Machine-learning estimates for possibly hypothetical materials

With ML-r2SCAN, we obtain for amorphous Se₅₃Zr₂₆Sb₁₅Zn₆ (remark: a learned potential made the glass) a dielectric constant κ (static) of 23.5.

With an ML model of the study of a defect (r2SCAN, against HSE06's band edges), we obtain for P at an interstitial site (Pᵢ) in TiO₂ (I4₁/amd) (remark: further charges may be stable) a defect formation enthalpy at mid-gap EF under the growth conditions most favourable to the defect of -2.55 eV.

Calculations on Sc₇Ca (P-6m2) with ML-r2SCAN yield an ωp of 1.88 eV.

With ML-r2SCAN+rVV10, we obtain for amorphous HfO₂-B₂O₃-TiO₂ (molar ratio 60.3:28.2:11.5) (remark: a learned potential made the glass) a ΔEf of -3.21 eV per atom.

Calculations on the (0001) facet of Sr₃SF₃ (R-3) with ML-r2SCAN yield an IP of 2.92 eV.

Calculations on NiZn on a Ge(100) substrate with ML-r2SCAN yield an energy per unit interface area of 0.82 J/m2.

Calculations on Ge0.875Sn0.125/Si0.46875Ge0.53125 on Si(001) with ML-HSE06 + SOC (remark: this method failed a lab check) yield a CBM of Si₀.₄₆₈₇₅Ge₀.₅₃₁₂₅ relative to Ge₀.₈₇₅Sn₀.₁₂₅ of -0.07 eV.

Calculations on Na3Li3Sc2F12 (Ia-3d) with ML-r2SCAN+U (remark: without LO-TO splitting) yield an ω_max(Γ) of 624 1/cm.

With ML-HSE06, we obtain for the (11-1) surface of C44H32O2P2 (C2) (from the bulk band edges) an IP of 5.82 eV.

With ML-r2SCAN, we obtain for the (10-11) facet of SrIn₂Sb₂O₉ (R32) an IP of 6.32 eV.

Calculations on the (001) facet of Pt₄Si (I4/m) with ML-BEEF-vdW, on RPBE's structures yield a ΔE_ads of Cl* (DFT, BEEF-vdW) of -0.71 eV.

With ML-r2SCAN, we obtain for Ni₅As₃ (Cmmm) a bulk modulus of 159 GPa.

Calculations on a neutral missing Cu atom (V_Cu) in wurtzite-stannite Cu₂CdGeSe₄ (Cu-rich regime) with ML-r2SCAN yield a ΔEf of 0.19 eV.

Calculations on the interface of Hg₀.₂₅Zn₀.₂₅Mg₀.₅S with In₀.₆₈₇₅Al₀.₃₁₂₅P, coherently strained to (110)-oriented GaAs with ML-HSE06 + SOC (remark: this method failed a lab check) yield a CBM of In₀.₆₈₇₅Al₀.₃₁₂₅P relative to Hg₀.₂₅Zn₀.₂₅Mg₀.₅S of 0.45 eV.

With ML-HSE06 + SOC, we obtain for the interface of InP₀.₁₂₅Sb₀.₈₇₅ with AlSb, coherently strained to (001)-oriented InAs₀.₁₂₅Sb₀.₈₇₅ (remark: this method failed a lab check) a CBM of AlSb relative to InP₀.₁₂₅Sb₀.₈₇₅ of 0.78 eV.

Calculations on the (100) surface of Hf2Rh2Sn (P4/mbm) with ML-r2SCAN yield an E_surf of 1.84 J/m2.